Surrogate-model predictions for materials that may not exist (not simulated directly)

Compound  Functional  Remark  Work of separation [J/m²]
Pm-3m ScRh3(111) on C2/c Nb2O5(111)  ML-r2SCAN+rVV10  this method failed a lab check  1.92